Estimated by a model fitted to DFT

- monoclinic HfO2, (Mn_Hf–W_Hf) defect complex: surrogate HSE06 binding energy (positive if they attract) (Mn_Hf(-2) + W_Hf(+1) → Mn_Hf–W_Hf(-1)) 0.73 eV